Read every value below as a machine-learned estimate of what the stated method would give, not as a calculation or measurement. Some random noise has been added.

What does ML-predicted r2SCAN give for the bulk-to-interface segregation energy of a single Cr interstitial at the interface that Si(110) forms with Ga (remark: an idealized interface)? -1.8 eV.
If you need the minimum segregation energy (interface minus semiconductor interior, at the most favourable site) for an extra Ta atom between lattice sites at the interface between HfOs and Si(110) (remark: an idealized interface), ML-predicted r2SCAN gives -2.7 eV.
Within ML-predicted r2SCAN, the work of adhesion (energy per area to part the interface into relaxed surfaces, leaving the impurity where the energy is lower) for Pd(001) on Y2O3(110) (bixbyite structure) with a sheet density of 7.6e14 S atoms per cm² between them (remark: not checked against measurements) comes to about 0.6 J/m².
Here the complex binding energy (sum of the two neutral formation energies minus that of the neutral pair) for the Sc interstitial and H on the O sublattice side by side in α-Al2O3 is given by ML-predicted HSE06 as about 1.9 eV.
